Values estimated by a neural network for materials that may not exist (not simulated directly):

We ran ML-DFT-r2SCAN on orthorhombic Hf-Mn compound HfMn₂(110) (Cmmm, No. 65) and found that its electron work function is 3.79 eV.